Estimated by a model fitted to DFT

Within ML-predicted r2SCAN+rVV10, Nb₃Se₄(112̄0) on top of A15 W(100) is found to have a separation work of 2.57 J m⁻². Gd₂BiO₂(101) on top of ZrRu(111) was studied in ML-predicted r2SCAN+rVV10, where its separation work equals 2.65 J m⁻². Within ML-predicted r2SCAN+rVV10, PtGe₂(110) on top of BaSnO₃(110) (remark: this method failed a lab check: work of separation) is found to have a separation work of 1.6 J m⁻². Within ML-predicted r2SCAN+rVV10, R-3m Y2C(10-14) on R-3m AgScO2(01-12) (remark: this method failed a lab check: work of separation) is found to have a separation work of 2.02 J m⁻². Within ML-predicted r2SCAN+rVV10, Ti₈C₅(011̄2) on top of InP(100) (remark: this method failed a lab check: work of separation) is found to have a separation work of 2.86 J m⁻². Within ML-predicted r2SCAN+rVV10, Bi(0001) on top of FePt(101) is found to have a separation work of 1.59 J m⁻². Within ML-predicted r2SCAN+rVV10, P21/m TaSe3(10-2) on Pnma SrGd2O4(001) (remark: this method failed a lab check: work of separation) is found to have a separation work of 0.91 J m⁻². MoP(101̄1) on top of TmMg(110) was studied in ML-predicted r2SCAN+rVV10, where its separation work equals 3.39 J m⁻².